BaCaHgWO₆ (#216) by ML-DFT-r2SCAN → conduction-band polaron mass 1.31 mₑ
sodium hexahydroxostannate (#14) by ML-DFT-r2SCAN → conduction-band polaron mass 0.76 mₑ
BaAl2S4 (P-1) by ML-DFT-r2SCAN → conduction-band polaron mass 1.28 mₑ
Ag₂SiP₂ (#122) by ML-DFT-r2SCAN → conduction-band polaron mass 0.227 mₑ